Q: What does ML-DFT (r2SCAN) give for CaLa2Ir9 (#166)?
A: The total DOS at the Fermi energy is 0.88 per eV per atom.

Q: What does ML-r²SCAN with spin–orbit coupling give for Sc13Bi12SbSe2O37 (#7)?
A: The r2SCAN+SOC band gap is 1.91 eV.